Within ML-r²SCAN+rVV10, a CdBr<sub>2</sub>(0001) [P6<sub>3</sub>mc] [4H polytype]/LaCuOSe(102) [P4/nmm] junction, coincidence cell 3 (remark: this method failed a lab check) is found to have an interface separation energy of 0.3 J/m2.

Within ML-r²SCAN, rhombohedral BaCd<sub>2</sub>AsPO<sub>8</sub> (R-3, #148) is found to have a hole effective mass m<sub>h</sub>* of 4 m₀.

orthorhombic HfMg<sub>2</sub>BeTeO<sub>8</sub> (Fmm2, #42) was studied in ML-HSE06, where its predicted energy band gap equals 4.6 eV.

monoclinic Rb<sub>2</sub>MgSnSe<sub>2</sub>S<sub>2</sub> (C2/c, #15) was studied in ML-r²SCAN, where its rigidity modulus equals 9 GPa.

Within ML-r²SCAN, triclinic K<sub>2</sub>Ag<sub>2</sub>ZrSe<sub>4</sub> (P-1, #2) is found to have a r2SCAN-calculated ε<sub>inf</sub> of 5.4.

Within ML-r²SCAN with HSE06's shift, amorphous Ge19Ti8Te68Se5 (remark: a learned potential made the glass; this method failed a lab check) is found to have a predicted Tauc bandgap E<sub>g</sub> of 0.7 eV.

Within ML-r²SCAN, the (001) surface of LaMnFeC2 (I-4m2) is found to have a work function φ of 2.1 eV.

GeSb<sub>2</sub>Te<sub>4</sub>(0001) [R-3m] contacted by C(0001) [P6<sub>3</sub>/mmc] was studied in ML-r²SCAN+rVV10 with HSE06 band edges (remark: this method failed a lab check), where its electron barrier height equals 0.1 eV.

Within ML-r²SCAN with HSE06's shift, Sb<sub>23</sub>Se<sub>51</sub>Si<sub>26</sub> glass (remark: a learned potential made the glass; this method failed a lab check) is found to have a predicted Tauc bandgap E<sub>g</sub> of 1.3 eV.

Within ML-r²SCAN, monoclinic Zn<sub>2</sub>VN<sub>3</sub>(010) (C2/c, #15) (from the bulk band edges) is found to have an ionization energy of 4.8 eV.

ScReO4 (P2/c) was studied in ML-HSE06, on the structure from r²SCAN+U, where its electronic part of the relative permittivity (ε<sub>el</sub>) equals 6.2.

Within ML-r²SCAN+rVV10 with HSE06 band edges, R3m GeTe(11-20) on Pm-3m RbAu(110) is found to have a VBO (GeTe − RbAu) of 0.1 eV.

Within ML-r²SCAN, monoclinic Ag<sub>2</sub>Ga<sub>2</sub>Se<sub>3</sub>S (C2, #5) is found to have an average linear thermal expansion coefficient at room temperature of 7 ppm/K.

monoclinic Ba<sub>3</sub>Si<sub>2</sub>Bi<sub>4</sub>(11-1) (C2/c, #15) (from the bulk band edges) was studied in ML-HSE06, where its ionization energy equals 3.5 eV.

Within ML-r²SCAN, the (101) surface of ZrRhB (Pnma) is found to have a surface energy of 2.2 J/m2.

rhombohedral Ag<sub>7</sub>Nb(SO<sub>4</sub>)<sub>6</sub> (R-3, #148) was studied in ML-r²SCAN, where its formation enthalpy equals -1.2 eV per atom.

Ag<sub>8</sub>Ga<sub>18</sub>Se<sub>74</sub> glass was studied in ML-r²SCAN+rVV10 (remark: a learned potential made the glass), where its density (d) equals 4.9 g cm⁻³.

In<sub>0.9375</sub>Al<sub>0.0625</sub>As<sub>0.75</sub>Sb<sub>0.25</sub>/In<sub>0.5</sub>Al<sub>0.5</sub>As, strained to InAs (110) was studied in ML-HSE06+SOC (remark: this method failed a lab check), where its VBO (In<sub>0.9375</sub>Al<sub>0.0625</sub>As<sub>0.75</sub>Sb<sub>0.25</sub> − In<sub>0.5</sub>Al<sub>0.5</sub>As) equals 0.4 eV.

Within ML-r²SCAN, monoclinic Nd<sub>4</sub>AsTe<sub>3</sub> (P2/m, #10) is found to have a ρ(300 K) of 35 μΩ cm.

Within ML-r²SCAN, orthorhombic Cs<sub>3</sub>Gd<sub>4</sub>Bi<sub>4</sub> (Immm, #71) is found to have a ρ(300 K) of 150 μΩ cm.

hexagonal Li<sub>6</sub>TiZn<sub>2</sub>SnRh<sub>2</sub> (P-62m, #189) was studied in ML-r²SCAN, where its Drude plasma frequency equals 3.6 eV.

Within ML-r²SCAN, rhombohedral RbAlSe<sub>2</sub>(10-11) (R-3c, #167) is found to have a surface energy of 0.2 J/m2.

In<sub>0.25</sub>Ga<sub>0.75</sub>As<sub>0.5625</sub>P<sub>0.4375</sub>/AlAs<sub>0.9375</sub>Sb<sub>0.0625</sub>, strained to Ge (110) was studied in ML-HSE06+SOC (remark: this method failed a lab check), where its CBO (AlAs<sub>0.9375</sub>Sb<sub>0.0625</sub> − In<sub>0.25</sub>Ga<sub>0.75</sub>As<sub>0.5625</sub>P<sub>0.4375</sub>) equals 0.0 eV.

Within ML-r²SCAN+rVV10, a MgAu(110) [Pm-3m]/MoTe<sub>2</sub>(0001) [P6<sub>3</sub>/mmc] junction (remark: this method failed a lab check) is found to have an interface separation energy of 0.6 J/m2.